A fitted model's guesses for materials that may not exist (not first-principles results).

We ran ML-r2SCAN+U on Cd2MnPaO6 (P-1) and found that its mean electron effective mass is 3.6 m_e.

When La2ThTaAg4MoO11 (P1) is calculated with ML-r2SCAN+U and HSE06, the static dielectric constant is 20.7.

When a-Se0.45Bi0.4Ge0.15 is calculated with ML-r2SCAN with HSE06's shift (remark: a learned potential made the glass; this method failed a lab check), the estimated Tauc gap is 0.96 eV.

When the BeSe(110)/hexagonal Si3N4(0001) heterojunction, coincidence cell 2 is calculated with ML-r2SCAN+rVV10 with HSE06 band edges, the valence offset (film less substrate) is 0.13 eV.